Values estimated by a neural network for known or invented materials (not calculations)

We ran ML-r²SCAN on TaYNi₄ (space group F-43m) and found that its total magnetic moment per atom is 0.001 μB/atom.